Machine-learning estimates, not calculations

rhombohedral Pt2Te3(0001)/trigonal Hf2N2S(01-11) by surrogate r²SCAN+rVV10 (remark: this method failed a lab check: work of separation) → work of separation (WoS) 0.35 J/m2
Pm-3m MgAg(100) on Fm-3m ZrN(100) by surrogate r²SCAN+rVV10 → work of separation (WoS) 2.16 J/m2
hexagonal ruthenium(10-11)/scheelite calcium tungstate (001) by surrogate r²SCAN+rVV10 (remark: this method failed a lab check: work of separation) → work of separation (WoS) 1.37 J/m2
P-3m1 Zr5Te6(10-10) on R-3 CrGeTe3(0001) by surrogate r²SCAN+rVV10 (remark: this method failed a lab check: work of separation) → work of separation (WoS) 0.31 J/m2
Fm-3m Co2MnSi(111) on Cmmm Ta5B6(010) by surrogate r²SCAN+rVV10 → work of separation (WoS) 5.33 J/m2
hexagonal lanthanum(0001)/orthorhombic scandium monosilicide (010) by surrogate r²SCAN+rVV10 → work of separation (WoS) 1.88 J/m2
hexagonal molybdenum monocarbide (10-11)/antifluorite diiridium phosphide (110) by surrogate r²SCAN+rVV10 → work of separation (WoS) 4.18 J/m2
hexagonal Zr5Si3(10-10)/cubic LaMg(110) by surrogate r²SCAN+rVV10 → work of separation (WoS) 2.49 J/m2
tetragonal tantalum arsenide (103)/fcc aluminum(100) by surrogate r²SCAN+rVV10 → work of separation (WoS) 1.7 J/m2
titanium dioxide (100) (P4_2/mnm)/orthorhombic red lead (110) by surrogate r²SCAN+rVV10 → work of separation (WoS) 0.31 J/m2
hexagonal zirconium(0001)/cubic scandium arsenide (100) by surrogate r²SCAN+rVV10 → work of separation (WoS) 2.67 J/m2
sulvanite-type copper vanadium selenide (100)/cubic silicon(100) by surrogate r²SCAN+rVV10 → work of separation (WoS) 0.94 J/m2
cubic cobalt disilicide (110)/half-Heusler TaRuSb(110) by surrogate r²SCAN+rVV10 (remark: this method failed a lab check: work of separation) → work of separation (WoS) 3.36 J/m2
hexagonal rhenium(10-10)/cubic germanium(100) by surrogate r²SCAN+rVV10 (remark: this method failed a lab check: work of separation) → work of separation (WoS) 3.14 J/m2
La(001) on TiSi2(111) (C54 structure) by surrogate r²SCAN+rVV10 (remark: this method has passed no lab check, and failed one on pairs that react) → interfacial cleavage energy 2.65 J/m2
orthorhombic dicobalt silicide (100)/α-MoB(001) by surrogate r²SCAN+rVV10 → work of separation (WoS) 5.24 J/m2
α-Pt2Si(100)/orthorhombic phosphorus pentoxide (100) by surrogate r²SCAN+rVV10 (remark: this method failed a lab check: work of separation) → work of separation (WoS) 0.23 J/m2
Pm-3m MgPd(111) on P63/mmc Ti3SiC2(0001) by surrogate r²SCAN+rVV10 → work of separation (WoS) 3.48 J/m2
cubic calcium sulfide (100)/tetragonal Ba2ZnN2(001) by surrogate r²SCAN+rVV10 → work of separation (WoS) 1.15 J/m2
tetragonal copper dialuminide (110)/hexagonal scandium monotelluride (10-10) by surrogate r²SCAN+rVV10 → work of separation (WoS) 0.81 J/m2
antifluorite dirhodium phosphide (111)/marcasite-type copper diselenide (010) by surrogate r²SCAN+rVV10 → work of separation (WoS) 1.53 J/m2
CsCl-type TmTl(110)/tetragonal tribarium silicate (110) by surrogate r²SCAN+rVV10 (remark: this method failed a lab check: work of separation) → work of separation (WoS) 1.63 J/m2
rhombohedral potassium lutetium sulfide (10-14)/cubic potassium tantalate (110) by surrogate r²SCAN+rVV10 → work of separation (WoS) 0.71 J/m2
orthorhombic ScAlN2(010) [wurtzite (10-10)]/silica(100) (P4_12_12) by surrogate r²SCAN+rVV10 → work of separation (WoS) 3.47 J/m2